ML-r2SCAN meta-GGA gives Bi$_{2}$Ba$_{3}$O$_{8}$ [#166] a formation energy with SOC of -1.90 eV per atom.
ML-r2SCAN meta-GGA gives Ag$_{5}$Mo$_{4}$Mg [#123] an ε″ (interband, 5 eV) of 6.44.
ML-r²SCAN+rVV10 shifted to the HSE06 gap gives UB$_{4}$H$_{16}$ [#137] a V-number of 35.9.
ML-r2SCAN meta-GGA predicts that Sn$_{2}$Cu$_{4}$Mg$_{2}$Y$_{3}$ [#38] has an E$_{coh}$ with spin-orbit coupling of 3.78 eV per atom.